Estimates for ideal, clean interfaces

* hexagonal CuScO<sub>2</sub>(11-22)/cubic Si(110): estimated r2SCAN+rVV10 work per unit area to separate the interface into two free surfaces 2.03 J/m2
* Sr(111) on MoO2(100) (tugarinovite structure): estimated r2SCAN+rVV10 (remark: this method has passed no lab check, and failed one on pairs that react) reversible work per unit area to separate the interface into two free surfaces 2.13 J/m2
* rutile IrO<sub>2</sub>(100)/tetragonal CuAlS<sub>2</sub>(101): estimated r2SCAN+rVV10 (remark: this method failed a lab check: work of separation) work per unit area to separate the interface into two free surfaces 1.58 J/m2
* orthorhombic V<sub>3</sub>B<sub>4</sub>(001)/B20 PdGa(100): estimated r2SCAN+rVV10 work per unit area to separate the interface into two free surfaces 3.41 J/m2
* rhombohedral Ba<sub>2</sub>NF(01-12)/trigonal La<sub>2</sub>O<sub>2</sub>S(0001): estimated r2SCAN+rVV10 work per unit area to separate the interface into two free surfaces 0.35 J/m2
* cubic CoSi<sub>2</sub>(111)/tetragonal CaMoO<sub>4</sub>(101): estimated r2SCAN+rVV10 (remark: this method failed a lab check: work of separation) work per unit area to separate the interface into two free surfaces 0.82 J/m2
* P63/mmc CuScO2(11-22) on P4/nmm SrHCl(001): estimated r2SCAN+rVV10 work per unit area to separate the interface into two free surfaces 1.04 J/m2
* Sb(0001) deposited on AlN(10−10): estimated r2SCAN+rVV10 (remark: this method failed its lab check) reversible work per unit area to separate the interface into two free surfaces 0.7 J/m2
* hexagonal Zr<sub>5</sub>Si<sub>3</sub>(10-10)/FeB-type ZrGe(110): estimated r2SCAN+rVV10 work per unit area to separate the interface into two free surfaces 3.72 J/m2
* B2 PrMg(100)/tetragonal SrS<sub>2</sub>(100): estimated r2SCAN+rVV10 (remark: this method failed a lab check: work of separation) work per unit area to separate the interface into two free surfaces 2.75 J/m2
* cubic LaZn(110)/cubic PdCu<sub>3</sub>(100): estimated r2SCAN+rVV10 work per unit area to separate the interface into two free surfaces 2.99 J/m2
* rhombohedral CdCl<sub>2</sub>(0001)/half-Heusler YPtSb(110): estimated r2SCAN+rVV10 work per unit area to separate the interface into two free surfaces 0.45 J/m2
* bcc Cr(110)/skutterudite IrAs<sub>3</sub>(110): estimated r2SCAN+rVV10 (remark: this method failed a lab check: work of separation) work per unit area to separate the interface into two free surfaces 3.03 J/m2
* fcc Ag(111)/hexagonal NbB<sub>2</sub>(11-20): estimated r2SCAN+rVV10 work per unit area to separate the interface into two free surfaces 2.34 J/m2
* tetragonal NbAs(001)/bcc V(100): estimated r2SCAN+rVV10 work per unit area to separate the interface into two free surfaces 4.74 J/m2
* cubic Cu<sub>3</sub>Au(111)/hexagonal LiPd(0001): estimated r2SCAN+rVV10 work per unit area to separate the interface into two free surfaces 3.06 J/m2